Predictions of a model fitted to DFT for known or invented materials (not first-principles results):

Ga0.8125Al0.1875As/ZnS0.125Se0.8125Te0.0625 heterojunction grown on GaAs(001) by ML-HSE06 + spin-orbit coupling (remark: this method failed a lab check) → VBO (Al0.1875Ga0.8125As − ZnS0.125Se0.8125Te0.0625) 0.72 eV
Ga0.875Al0.125As/Ga0.6875In0.3125As heterojunction grown on In0.5625Al0.4375P(110) by ML-HSE06 + spin-orbit coupling (remark: this method failed a lab check) → VBO (Al0.125Ga0.875As − In0.3125Ga0.6875As) -0.18 eV
In0.125Ga0.875As0.6875P0.3125/Hg0.25Zn0.75S0.5Te0.5 heterojunction grown on Si0.9375Sn0.0625(001) by ML-HSE06 + spin-orbit coupling (remark: this method failed a lab check) → VBO (In0.125Ga0.875As0.6875P0.3125 − Hg0.25Zn0.75S0.5Te0.5) 0.03 eV
Ga0.5625Al0.4375Sb/In0.5625Al0.4375As0.4375Sb0.5625 heterojunction grown on InP(001) by ML-HSE06 + spin-orbit coupling (remark: this method failed a lab check) → VBO (Al0.4375Ga0.5625Sb − In0.5625Al0.4375As0.4375Sb0.5625) 0.24 eV